Surrogate-model predictions

According to estimated r2SCAN, Nb(C) diffusing via V(C) in TiC (rock-salt) has a migration energy of 4.84 eV.
At the estimated HSE06 level, Zn on Mg's site next to interstitial Co in rock-salt MgO shows a neutral-state association energy of 0.51 eV.
At the ML-estimated HSE06 level, a complex of Sn in place of one Zn atom and W in place of one Zn atom in zinc-blende ZnSe in F-43m shows a binding energy when E_F lies at the valence band's top of -1.24 eV.
At the estimated HSE06 level, a Na_W substitution next to scandium substituting for tungsten in bulk 2H-WS2 (remark: shallow levels aren't counted) shows a position of the -2/-3 level above the VBM of 1.09 eV.
According to surrogate HSE06, a Co atom at an interstitial site beside In substituting for Be in wurtzite BeO has a charge-neutral pair binding energy of 2.35 eV.
At the ML-HSE06 level, the first-neighbour pair formed by a single F interstitial and an interstitial Si atom in c-Si shows a binding energy (positive if they attract) (between neutral defects) of 2.1 eV.
According to ML-estimated r2SCAN, vacancy-mediated selenium diffusion in C in Fd-3m (diamond-cubic, on C's site, paired with a vacancy of C, charge +1) has a migration barrier of 9.02 eV.
At the ML-HSE06 level, oxygen at a sulfur site paired with scandium on the molybdenum site in bulk 2H-MoS2 shows a reaction energy gain for O_S(0) + Sc_Mo(-1) → O_S–Sc_Mo(-1) of 0.62 eV.
At the ML-estimated r2SCAN level, Mn migration by the interstitial mechanism in Ge in Fd-3m (diamond-cubic, charge +2) shows a migration barrier of 0.48 eV.
At the ML-predicted HSE06 level, one C atom in place of a host N atom and In at a site normally held by Al on neighbouring sites in wurtzite AlN in P63mc shows a pair binding energy (C_N(+3) + In_Al(0) → C_N–In_Al(+3)) of 0.92 eV.
At the ML-HSE06 level, the C interstitial paired with Nb at a site normally held by Si at nearest-neighbour distance in α-quartz SiO2 shows a fixed-charge binding energy (q = 0) of 1.9 eV.
At the estimated HSE06 level, Al on B's site next to Re on B's site in bulk hexagonal BN shows a binding energy when E_F lies at the valence band's top of 0.31 eV.
According to ML-predicted HSE06, a Ca_Ga substitution next to Si in place of one N atom in wurtzite GaN in P63mc has a binding energy (attraction positive) for Ca_Ga(+1) + Si_N(+3) → Ca_Ga–Si_N(+4) of 4.2 eV.
At the ML-HSE06 level, the Y_Al-Zn_La pair in rhombohedral perovskite LaAlO3 (remark: shallow levels aren't counted) shows a ε(0/-1) − E_V of 0.74 eV.
According to ML-predicted HSE06, a complex of one La atom in place of a host Zr atom and a single Re atom replacing Zr at nearest-neighbour separation in zircon, ZrSiO4 (remark: shallow levels aren't counted) has a transition level for -2/-3 relative to the VBM of 6.15 eV.
According to ML-HSE06, the K_Hf-O_i pair in polar orthorhombic HfO2 (remark: shallow levels aren't counted) has a -3/-5 level relative to the VBM of 2.81 eV.
At the ML-predicted HSE06 level, the Hf_Ge-Sb_Ge pair in rutile GeO2 shows a binding energy (positive if they attract) (Fermi level at the conduction band's bottom) of 0.04 eV.
At the ML-predicted HSE06 level, Al on Zn's site next to Be on Zn's site in wurtzite ZnO shows a complex binding energy, Al_Zn(+1) + Be_Zn(0) → Al_Zn–Be_Zn(+1) of -0.02 eV.
At the estimated HSE06 level, an Al_Sr substitution next to Mg in place of one Ti atom in antiferrodistortive SrTiO3 shows a charge-neutral pair binding energy of 2.59 eV.
At the ML-HSE06 level, a complex of a Si_Ga substitution and a tellurium atom occupying an oxygen site in β-Ga2O3 in C2/m (remark: shallow levels aren't counted) shows a +3/+1 level, VBM-referenced of 1.2 eV.
According to estimated HSE06, the Zn_C substitutional defect paired with Cl on the C sublattice at nearest-neighbour distance in 4H-SiC (remark: shallow levels aren't counted) has a transition level above valence band (+3/+2) of 0.18 eV.
At the ML-predicted HSE06 level, the Si_Sn-Sn_i complex in rutile SnO2 in P42/mnm (remark: shallow levels aren't counted) shows a +4/+2 level relative to the VBM of 1.84 eV.
At the ML-estimated HSE06 level, C_O–V_O pair in charge state 0 in litharge-type SnO shows a migration barrier of 1.54 eV.
At the ML-estimated r2SCAN level, Nb_i^+5 in InP in F-43m (zinc-blende) shows a migration barrier of 2.57 eV.
According to ML-estimated HSE06, a complex of Y occupying one Ti site and the Ca_Ti substitutional defect at nearest-neighbour separation in anatase TiO2 in I41/amd (remark: shallow levels aren't counted) has a position of the +1/0 level above the VBM of 0.96 eV.
At the ML-HSE06 level, one La atom in place of a host Y atom directly beside a single Ca atom replacing Y in bixbyite Y2O3 (remark: shallow levels aren't counted) shows a transition level above valence band (+1/0) of 0.54 eV.
At the ML-estimated r2SCAN level, the Al interstitial in charge state +1 in Hf0.5Zr0.5O2 in hafnia's polar orthorhombic form, with Hf and Zr in alternate (001) planes shows an energy barrier for diffusion (excluding formation) of 2.02 eV.
According to estimated HSE06, the Ag_Ge-Ga_Si pair in zinc-blende SiGe in F-43m (an ordered alloy) has a complex binding energy, Ag_Ge(0) + Ga_Si(-1) → Ag_Ge–Ga_Si(-1) of 0.33 eV.
At the surrogate HSE06 level, an oxygen vacancy next to an extra, interstitial beryllium atom in ceria (CeO2) shows a charge-conserving binding energy for v_O(0) + Be_i(+2) → v_O–Be_i(+2) of 1.16 eV.
According to ML-estimated r2SCAN, vacancy-assisted Zn on Ta sites (with V_Ta) in TaC (rock-salt) has a migration enthalpy of 4.33 eV.
At the ML-r2SCAN level, Ge interstitial, q = +4 in YF3 (orthorhombic) shows a rate-limiting migration barrier of 1.92 eV.
According to ML-HSE06, S at a site normally held by O immediately neighbouring In substituting for Al in α-Al2O3 has a reaction energy gain for In_Al(-2) + S_O(0) → In_Al–S_O(-2) of 0.81 eV.